tetragonal BaGeP₂ [#122] by ML-DD-r2SCANH with spin-orbit coupling => estimated band gap 1.32 eV
amorphous Ge31In14S55 by ML-r2SCAN with HSE06's shift (remark: a learned potential made the glass; this method failed a lab check) => estimated Tauc gap 1.23 eV
rhombohedral FeIn₂GaO₆ [#146] by ML-DFT-HSE06 => estimated band gap 3.57 eV
monoclinic Mg₃MnO₂(BO₃)₂(001) [#12], from the bulk band edges by ML-r2SCAN+U => ionization potential 7.06 eV